Machine-learning estimates for possibly hypothetical materials.

formula	space group	functional	static dielectric constant κ
Li₂MoN₅Y₂Zr	P2₁2₁2₁	ML-r²SCAN	29.8
LiBaSb	Pnma	ML-r²SCAN and r²SCAN+rVV10	18.2
GeK₂O₁₀P₂Zn₂	Pc	ML-r²SCAN+rVV10	6.24
Mg2AlFe3Co2Rh2O14	P3	ML-r²SCAN+U and HSE06	12.7
EuFO	Pm	ML-r²SCAN	13.4
BaCdGd₂O₅	I4/mcm	ML-HSE	28.1
Er₃GeNaS₇	P6₃	ML-r²SCAN	15.2
ordered SrTe₀.₂S₀.₈	C2/m	ML-r²SCAN	11.0
Ca₂LiO₆Pu	P1	ML-r²SCAN+U and HSE06	14.1
BaSnF6	P-1	ML-r²SCAN+U and HSE06	8.4
BeCd3Ge4Te8	R3m	ML-r²SCAN and r²SCAN+rVV10	43.8
Fe₇LaO₁₂	Im3̄	ML-r²SCAN+U and HSE06	26.5
AgCaCoF₆	C2/c	ML-r²SCAN+U+rVV10 and HSE06	7.4
AgF₄La	P3	ML-r²SCAN	14.7
ClFIr₂O₇Se₂Ti	P2₁	ML-r²SCAN	13.5
Ga₅Gd₃O₁₂	Ia3̄d	ML-r²SCAN	13.2
BiGaO₃	Cmc2₁	ML-r²SCANh	32.2
ZnNiSnF6	P-31c	ML-r²SCAN+U and HSE06	19.4
wurtzite-derived MoN₄Zn₃	-	ML-r²SCAN	13.7
GeLi₃NaO₄	I4₁/a	ML-r²SCAN	7.6
C₂CoO₆Sr	R3̄	ML-r²SCAN+U and HSE06	8.6
Hf₃N₅Y	Cm	ML-r²SCAN	33.8
NZP-type As₃KO₁₂Zr₂	-	ML-r²SCAN	10.8
FeO₃Sc	R3c	ML-r²SCAN	22.2